Surrogate-model predictions

Q: What does estimated HSE06 give for a complex of substitutional cadmium and substitutional phosphorus in diamond (C) (remark: shallow levels aren't counted)?
A: The donor level (+/0) above E_v is 1.61 eV.

Task: estimate the ML-predicted HSE06 result for a complex of hafnium-site manganese and hafnium-site titanium in ferroelectric orthorhombic HfO2 (remark: shallow levels aren't counted).
Answer: acceptor level (0/-) above E_v 2.11 eV

Q: What does estimated HSE06 give for a complex of nitrogen-site chlorine and aluminum-site manganese in wurtzite AlN (P63mc, hexagonal) (remark: shallow levels aren't counted)?
A: The triple donor level (3+/2+) above E_v is 0.03 eV.

Task: estimate the estimated HSE06 result for C on Si's site next to Na on Si's site in 4H-SiC (P63mc) (remark: shallow levels aren't counted).
Answer: donor level (+/0) above E_v 0.35 eV

Task: estimate the ML-estimated HSE06 result for a complex of zirconium-site cadmium and beryllium at an interstitial site in ordered Hf0.5Zr0.5O2 (Pc, monoclinic) (ordered alloy) (remark: shallow levels aren't counted).
Answer: donor level (+/0) above E_v 0.68 eV

Task: estimate the ML-HSE06 result for C on O's site next to Se on O's site in α-quartz SiO2 (P3221) (remark: shallow levels aren't counted).
Answer: double donor level (2+/+) above E_v 2.2 eV

Q: What does ML-predicted HSE06 give for a complex of zirconium-site scandium and carbon at an interstitial site in monoclinic ZrO2 (remark: shallow levels aren't counted)?
A: The transition level (3+/0) above E_v is 3.07 eV.

Task: estimate the ML-estimated HSE06 result for As on Si's site next to interstitial Cu in diamond cubic Si (Fd-3m) (remark: shallow levels aren't counted).
Answer: donor level (+/0) above E_v 0.76 eV

Task: estimate the ML-HSE06 result for a complex of silicon-site carbon and sodium at an interstitial site in β-Si3N4 (P63/m, hexagonal) (remark: shallow levels aren't counted).
Answer: acceptor level (0/-) above E_v 3.27 eV

Task: estimate the ML-predicted HSE06 result for a complex of oxygen-site nitrogen and yttrium-site zinc in bixbyite Y2O3 (remark: shallow levels aren't counted).
Answer: transition level (4+/3+) above E_v 0.3 eV

Q: What does ML-HSE06 give for a complex of aluminum-site germanium and fluorine at an interstitial site in α-Al2O3 (remark: shallow levels aren't counted)?
A: The transition level (0/2-) above E_v is 5.85 eV.

Task: estimate the ML-HSE06 result for a complex of boron-site strontium and manganese at an interstitial site in BN (F-43m, cubic) (remark: shallow levels aren't counted).
Answer: double donor level (2+/+) above E_v 1.54 eV

Task: estimate the ML-estimated HSE06 result for a complex of lithium at an interstitial site and a nitrogen self-interstitial in alpha-GaN (remark: shallow levels aren't counted).
Answer: double donor level (2+/+) above E_v 1.11 eV

Q: What does ML-predicted HSE06 give for a complex of germanium-site scandium and a vacancy on the germanium sublattice in rutile GeO2 (remark: shallow levels aren't counted)?
A: The transition level (4-/5-) above E_v is 2.83 eV.

Task: estimate the estimated HSE06 result for a complex of sulfur-site oxygen and a molybdenum self-interstitial in 2H-MoS2 (P63/mmc, hexagonal) (remark: shallow levels aren't counted).
Answer: donor level (+/0) above E_v 1.15 eV